Properties predicted by machine learning (not simulated directly)

Within ML-hybrid DFT (HSE06), melt-quenched amorphous Ge–As–Te (15 at.% Ge, 11 at.% As and 74 at.% Te) (remark: a learned potential made the glass) is found to have a predicted bandgap without tail states of 1.27 eV.